Estimates for ideal, clean interfaces

When the BiInO$_3$(010)/rhombohedral GeTe(11$\bar{2}$0) interface is calculated with surrogate r2SCAN+rVV10, the W$_{sep}$ is 0.6 J/m^2. We ran surrogate r2SCAN+rVV10 on I4/m Hf5Te4(110) on P4/mmm MnGa(001) and found that its W$_{sep}$ is 1.9 J/m^2. When Fm-3m ErAs(100) on C2/m Al2O3(100) is calculated with surrogate r2SCAN+rVV10 (remark: this method failed a lab check: work of separation), the W$_{sep}$ is 0.6 J/m^2. When the Ti$_2$AlC(0001)/Pt$_3$Ge(211) interface is calculated with surrogate r2SCAN+rVV10, the W$_{sep}$ is 5.3 J/m^2. We ran surrogate r2SCAN+rVV10 on P21/c MoO2(10-1) on P6/mmm NbAu2(10-10) and found that its W$_{sep}$ is 3.8 J/m^2. When Pm-3m PdCu3(100) on P4/mmm Ba2Nb5O9(001) is calculated with surrogate r2SCAN+rVV10, the W$_{sep}$ is 1.5 J/m^2. When the rhombohedral Ga$_2$O$_3$(10$\bar{1}$1)/CaSO$_4$(010) interface is calculated with surrogate r2SCAN+rVV10, the W$_{sep}$ is 0.6 J/m^2. When the Ca(110)/SnO$_2$(110) interface is calculated with surrogate r2SCAN+rVV10 (remark: this method failed a lab check: work of separation), the W$_{sep}$ is 2.4 J/m^2. When the TaO$_2$(110)/Hf$_3$Si$_2$(100) interface is calculated with surrogate r2SCAN+rVV10, the W$_{sep}$ is 3.6 J/m^2. When P-3m1 TiTe2(0001) on Pnma GeSe(100) is calculated with surrogate r2SCAN+rVV10 (remark: this method failed a lab check: work of separation), the W$_{sep}$ is 0.3 J/m^2. When the cubic C(110)/B(11$\bar{2}$0) interface is calculated with surrogate r2SCAN+rVV10, the W$_{sep}$ is 3.9 J/m^2. When the Ru$_7$B$_3$(0001)/Ir(111) interface is calculated with surrogate r2SCAN+rVV10, the W$_{sep}$ is 5.2 J/m^2. When the rhombohedral Al$_2$O$_3$(01$\bar{1}$2)/PbI$_2$(0001) [4H polytype] interface is calculated with surrogate r2SCAN+rVV10, the W$_{sep}$ is 0.3 J/m^2. When the GaAs(111)B/BaS$_3$(101) interface is calculated with surrogate r2SCAN+rVV10, the W$_{sep}$ is 0.9 J/m^2. We ran surrogate r2SCAN+rVV10 on the Nb$_3$S$_4$(10$\bar{1}$0)/YPd$_3$(110) interface and found that its W$_{sep}$ is 2 J/m^2. We ran surrogate r2SCAN+rVV10 on CaMoO$_4$(112) with a Cu(001) overlayer (remark: this method failed a lab check: a work of adhesion's change between two substrates) and found that its W$_{sep}$ is 0.8 J/m^2. We ran surrogate r2SCAN+rVV10 on P-6m2 NbN(10-12) on Fm-3m K2PdCl6(100) (remark: this method failed a lab check: work of separation) and found that its W$_{sep}$ is 2.3 J/m^2. When the CoB(001)/ThIr$_5$(11$\bar{2}$1) interface is calculated with surrogate r2SCAN+rVV10, the W$_{sep}$ is 4.8 J/m^2. When the YPd$_3$(100)/CaS(100) interface is calculated with surrogate r2SCAN+rVV10 (remark: this method failed a lab check: work of separation), the W$_{sep}$ is 1.6 J/m^2. We ran surrogate r2SCAN+rVV10 on the Ca$_2$Si(001)/ThS$_2$(011) interface and found that its W$_{sep}$ is 1.4 J/m^2. We ran surrogate r2SCAN+rVV10 on the Mg$_2$Sn(111)/Si$_2$N$_2$O(100) interface and found that its W$_{sep}$ is 1.9 J/m^2. When the ZrSi$_2$(010)/PtAl(100) interface is calculated with surrogate r2SCAN+rVV10, the W$_{sep}$ is 2.8 J/m^2. When the Ti$_3$Ge(101)/RbLuO$_2$(0001) interface is calculated with surrogate r2SCAN+rVV10 (remark: this method failed a lab check: work of separation), the W$_{sep}$ is 0.4 J/m^2. When the hexagonal NbN(10$\bar{1}$1)/FeNi(101) interface is calculated with surrogate r2SCAN+rVV10, the W$_{sep}$ is 3.7 J/m^2.